Estimates for ideal, clean interfaces

{"formula": "cubic Ag(111) deposited on hexagonal Mn5Ge3(10-10)", "xc": "ML-r2SCAN+rVV10", "work of interfacial separation [J m⁻²]": 1.91}
{"formula": "P6/mmm HfB2(0001) on P63mc ZnS(0001)A", "xc": "ML-r2SCAN+rVV10", "remark": "this method failed a lab check: work of separation", "work of interfacial separation [J m⁻²]": 2.15}
{"formula": "cubic TiIr3(111) deposited on monoclinic CaGa4O7(100)", "xc": "ML-r2SCAN+rVV10", "remark": "this method failed a lab check: work of separation", "work of interfacial separation [J m⁻²]": 2.43}
{"formula": "hexagonal Co(10-11) deposited on tetragonal Sr4As2O(001)", "xc": "ML-r2SCAN+rVV10", "remark": "this method failed a lab check: work of separation", "work of interfacial separation [J m⁻²]": 1.31}
{"formula": "cubic Mo(100) deposited on TaN(11-20) [P-62m]", "xc": "ML-r2SCAN+rVV10", "work of interfacial separation [J m⁻²]": 3.91}
{"formula": "orthorhombic Pd3B(001) deposited on tetragonal TiAl(001)", "xc": "ML-r2SCAN+rVV10", "work of interfacial separation [J m⁻²]": 4.22}
{"formula": "hexagonal ScB2(10-11) deposited on cubic NiAl(110)", "xc": "ML-r2SCAN+rVV10", "work of interfacial separation [J m⁻²]": 3.23}
{"formula": "tetragonal CuAu(110) deposited on tetragonal HgCdTe2(100) [zincblende (110)]", "xc": "ML-r2SCAN+rVV10", "remark": "this method failed a lab check: work of separation", "work of interfacial separation [J m⁻²]": 1.05}
{"formula": "cubic ErMg(110) deposited on rhombohedral Y2C(10-14)", "xc": "ML-r2SCAN+rVV10", "work of interfacial separation [J m⁻²]": 1.76}
{"formula": "interface between Nb(110) and WB(110)", "xc": "ML-r2SCAN+rVV10", "remark": "this method has passed no lab check, and failed one on pairs that react", "work of separation (WoS) [J m⁻²]": 4.85}
{"formula": "cubic ErAs(100) deposited on rhombohedral CaCO3(10-14)", "xc": "ML-r2SCAN+rVV10", "remark": "this method failed a lab check: work of separation", "work of interfacial separation [J m⁻²]": 0.68}
{"formula": "trigonal PbSb2O6(10-11) deposited on orthorhombic Cs2Se3(110)", "xc": "ML-r2SCAN+rVV10", "work of interfacial separation [J m⁻²]": 0.6}